Estimated by a model fitted to DFT

compound & space group & case & functional & remark & result \\
\hline
monoclinic ZrO2 & P21/c & La on Zr's site next to interstitial O & surrogate HSE06 & shallow levels aren't counted & (3-/-) level relative to the valence band maximum 2.65 eV \\
diamond (C) & - & Cl-vacancy pair (Cl$_\text{i}$–V$_\text{C}$) & ML-predicted HSE06 & shallow levels aren't counted & (0/+) level relative to the valence band maximum 0.92 eV \\
tetragonal SrTiO$_3$ & - & Ni-Ag pair (Ni$_\text{i}$–Ag$_\text{Sr}$) & ML-estimated HSE06 & shallow levels aren't counted & (-/0) level relative to the valence band maximum 3.04 eV \\
diamond cubic Si & Fd-3m & interstitial Cl next to interstitial F & ML-HSE06 & shallow levels aren't counted & (0/2+) level relative to the valence band maximum 0.22 eV \\